Surrogate-model predictions

1. zircon-type HfSiO4, Si(Hf)–Ga(Hf) complex: ML-predicted HSE06 (remark: shallow levels aren't counted) (2+/+) thermodynamic transition level above the valence band edge 0.24 eV
2. hexagonal BN, migration of the Ba interstitial, +2 charge state: estimated HSE06 migration barrier 0.51 eV